MgZn2F6(110) (P4_2/mnm) | ML-r2SCAN meta-GGA | *CO adsorption energy ΔE from r2SCAN: -0.51 eV
V4Si3Sb(0001) (R-3m) | an ML model of the study of adsorption in HSE06+D4 (starting from r2SCAN's structures) | HSE06-D4 E_ad of S: -1.66 eV
Ti2Sn8B4Ru5Au10 (R3m), (10-11) surface | ML-BEEF-vdW, on RPBE's structures | adsorption energy ΔE_H calculated with the BEEF-vdW functional: -0.25 eV
Pd7In4Zn (P-1), (001) surface | ML-RPBE | E_ad of N using RPBE: 1.93 eV
BaNi2Ge2 (Pm), (011) surface | an ML model of the study of adsorption in HSE06 (starting from r2SCAN's structures) | H adsorption energy (HSE06): -0.38 eV
Co3Ni(12-1) (P2_1/m) | ML-r2SCAN meta-GGA | adsorption energy E_ads of N at the r2SCAN level: -0.26 eV
WMn3Sn2(010) (Cmmm) | an ML model of the study of adsorption in HSE06 (starting from r2SCAN's structures) | energy of adsorption of H2O from the Heyd–Scuseria–Ernzerhof (HSE06) functional: -0.39 eV
Mn9Co2Ni27(0001) (R-3m) | ML-RPBE | E_ad of H using RPBE: -0.44 eV